Task: estimate the ML-HSE06+SOC result for the InAs/InAlP (In content 93.75%) heterojunction, (110) orientation, at the in-plane lattice constant of In0.3125Al0.25Ga0.4375As.
Answer: predicted energy gap of the second layer 1.56 eV

Task: estimate the ML-HSE06+SOC result for InAs0.75P0.25/AlAs0.3125Sb0.6875 on GaSb(001).
Answer: predicted energy gap of the second layer 1.35 eV

Q: What does ML-HSE06+SOC give for InP/In0.3125Al0.6875As on GaAs(001)?
A: The predicted energy gap of the second layer is 1.75 eV.

Task: estimate the ML-HSE06+SOC result for GaAs0.9375P0.0625/GaAs on CdS0.4375Se0.5625(110).
Answer: predicted energy gap of the second layer 0.360 eV

Q: What does ML-HSE06+SOC give for the ZnCdSe (Zn content 31.25%)/InGaAs (In content 12.5%) heterojunction, (110) orientation, at the in-plane lattice constant of Ge?
A: The predicted energy gap of the second layer is 1.10 eV.

Task: estimate the ML-HSE06+SOC result for the ZnMgS (Zn content 18.75%)/GaAs heterojunction, (001) orientation, at the in-plane lattice constant of GaAs.
Answer: predicted energy gap of the second layer 1.30 eV

Q: What does ML-HSE06+SOC give for the MgS/AlAs0.125P0.4375Sb0.4375 heterojunction, (001) orientation, at the in-plane lattice constant of GaAs0.3125Sb0.6875?
A: The predicted energy gap of the second layer is 1.35 eV.

Task: estimate the ML-HSE06+SOC result for the AlGaP (Al content 81.25%)/AlAsSb (Sb content 25%) heterojunction, (001) orientation, at the in-plane lattice constant of InP.
Answer: predicted energy gap of the second layer 1.52 eV

Task: estimate the ML-HSE06+SOC result for the InP/AlGaSb (Al content 81.25%) heterojunction, (001) orientation, at the in-plane lattice constant of GaSb.
Answer: predicted energy gap of the second layer 1.37 eV

Task: estimate the ML-HSE06+SOC result for the InAlAs (In content 75%)/In0.25Al0.75As0.375P0.625 heterojunction, (001) orientation, at the in-plane lattice constant of In0.3125Ga0.6875As0.5P0.5.
Answer: predicted energy gap of the second layer 1.97 eV

Task: estimate the ML-HSE06+SOC result for the Zn0.875Mg0.125S0.4375Se0.3125Te0.25/InAlAs (In content 87.5%) heterojunction, (001) orientation, at the in-plane lattice constant of GaAs0.3125Sb0.6875.
Answer: predicted energy gap of the second layer 0.613 eV

Q: What does ML-HSE06+SOC give for the AlGaAs (Al content 50%)/Al0.9375Ga0.0625As0.9375P0.0625 heterojunction, (001) orientation, at the in-plane lattice constant of GaAs?
A: The predicted energy gap of the second layer is 1.97 eV.

Q: What does ML-HSE06+SOC give for Al0.9375Ga0.0625As0.1875Sb0.8125/InAs0.6875P0.3125 on AlSb(001)?
A: The predicted energy gap of the second layer is 0.367 eV.

Q: What does ML-HSE06+SOC give for the AlAs/Al0.625Ga0.375P0.75Sb0.25 heterojunction, (110) orientation, at the in-plane lattice constant of GaAs?
A: The predicted energy gap of the second layer is 1.59 eV.

Q: What does ML-HSE06+SOC give for the InAsSb (Sb content 12.5%)/In0.8125Al0.1875As0.75Sb0.25 heterojunction, (001) orientation, at the in-plane lattice constant of In0.1875Al0.8125Sb?
A: The predicted energy gap of the second layer is 0.284 eV.

Q: What does ML-HSE06+SOC give for the ZnMgSe (Zn content 75%)/Hg0.0625Mg0.9375S0.9375Te0.0625 heterojunction, (110) orientation, at the in-plane lattice constant of Ge?
A: The predicted energy gap of the second layer is 3.20 eV.